Estimates for ideal, clean interfaces

| Crystal | Functional | Remark | Work of separation [J/m²] |
|---|---|---|---|
| HfMo₂(100) [Fd3̄m] on top of VNi₃(001) [I4/mmm] | ML-r2SCAN+rVV10 | - | 4.8 |
| WTe₂(001) [Pmn2₁] on top of LaMg₂(111) [Fd3̄m] | ML-r2SCAN+rVV10 | - | 1.3 |
| Pnma BaCeO3(010) on F-43m GaSb(110) | ML-r2SCAN+rVV10 | - | 0.6 |
| ZrSe₃(001) [P2₁/m] on top of LaAlO₃(112̄0) [R3̄c] | ML-r2SCAN+rVV10 | - | 0.4 |
| NiAl(110)/Al₂O₃(0001) (corundum structure) interface | ML-r2SCAN+rVV10 | this method failed a lab check: a work of adhesion's change between two substrates | 1.3 |
| NbB(111) [Cmcm] on top of Au₂O₃(010) [Fdd2] | ML-r2SCAN+rVV10 | this method failed a lab check: work of separation | 4.7 |
| BaMgF₄(010) [Cmc2₁] on top of InN(112̄0) [P6₃mc] | ML-r2SCAN+rVV10 | - | 0.5 |
| PdSe₂(001) [Pbca] on top of PrOI(001) [P4/nmm] | ML-r2SCAN+rVV10 | - | 0.3 |
| TmIn₃(100) [Pm3̄m] on top of AlO₂H(100) [Pnma] | ML-r2SCAN+rVV10 | this method failed a lab check: work of separation | 0.8 |
| TiAlN₂(001) [P4/mmm] [rock salt (100)] on top of NdCd(100) [Pm3̄m] | ML-r2SCAN+rVV10 | - | 1.7 |
| MnIr(110) [P4/mmm] on top of Bi₂In₄S₉(001) [P2₁/m] | ML-r2SCAN+rVV10 | this method failed a lab check: work of separation | 2.3 |
| BaS(100) [Fm3̄m] on top of BaGeF₆(101̄0) [R3̄m] | ML-r2SCAN+rVV10 | - | 0.3 |
| Ga₂AsP(001) [P4̄m2] [zincblende (100)] on top of ZnIn₂Se₄(100) [I4̄] | ML-r2SCAN+rVV10 | - | 0.6 |
| Cu₂GeS₃(010) [Cc] on top of LiB₃O₅(100) [Pna2₁] | ML-r2SCAN+rVV10 | - | 0.8 |
| Cs₂PbCl₆(100) [Fm3̄m] on top of AgGaTe₂(110) [I4̄2d] | ML-r2SCAN+rVV10 | - | 0.2 |
| Ti(101̄0) [P6₃/mmc] on top of KPrS₂(101̄4) [R3̄m] | ML-r2SCAN+rVV10 | this method failed a lab check: work of separation | 1.5 |
| Sc₃InN(100) [Pm3̄m] on top of CsCuO(100) [Cmcm] | ML-r2SCAN+rVV10 | this method failed a lab check: work of separation | 1.4 |
| Hf₃Si₂(100) [P4/mbm] on top of ErAs(100) [Fm3̄m] | ML-r2SCAN+rVV10 | - | 2.1 |
| Fd-3m LaMg2(110) on Pbcn V2C(110) | ML-r2SCAN+rVV10 | - | 2.9 |
| P4/mbm YB4(110) on I41/amd Sn(110) | ML-r2SCAN+rVV10 | - | 2.5 |
| Rh(100) [Fm3̄m] on top of Ti₃AlN(110) [Pm3̄m] | ML-r2SCAN+rVV10 | - | 6 |
| Pa-3 PtAs2(110) on Fm-3m Li2Se(110) | ML-r2SCAN+rVV10 | - | 1 |
| MoO₂(001) [P4₂/mnm] on top of Y₂Ti₂O₇(100) [Fd3̄m] | ML-r2SCAN+rVV10 | this method failed a lab check: work of separation | 2 |
| ThGe(100) [Fm3̄m] on top of TiGa₃(101) [I4/mmm] | ML-r2SCAN+rVV10 | - | 2 |